Estimates, from a fitted model

# ML-estimated band gap E_g [eV]; ML-estimated thermal conductivity [W/(m K)]; ML-estimated bulk modulus B [gigapascals]; ML-estimated volume per atom [Å³ per atom]; ML-estimated T_m [kelvins]
Cs0.92Rb0.08AlS2 = 4.55 1.1 21 29.9 1230
Na2PCuS3 = 2.52 1.0 30 20.8 827
AlSb0.96P0.04 = 1.61 22 58 28.6 1264
Cd0.92Cu0.08Te = 1.37 2.0 38 32.3 1172
AlAs0.4P0.6 = 2.16 29 80 21.3 2173
LiSrSb0.92Bi0.08O3 = 3.16 1.3 48 15.84 1244
GaAs0.97Sb0.03 = 1.29 21 73 22.8 1400
Mg0.5Zn0.5Cd3Te4 = 1.79 1.8 41 32.7 1230
Eu6H13NCl2 = 1.80 2.7 34 14.15 981
In2GeS7 (space group Fddd) = 2.68 1.6 24 24.6 996
Cd0.2Ga0.8As0.8Te0.2 = 1.11 5.1 67 24.6 1296
Ag2SrSiSe4 = 1.60 0.50 45 24.7 1176
WSe1.53S0.47 = 1.76 28 54 19.71 1609
InNaTe2O8 (space group P-1) = 3.22 5.3 100 12.33 1295
BeGa2S4 = 3.83 5.8 62 19.17 1443
BaCdRuO4 = 0.71 2.1 120 14.31 1519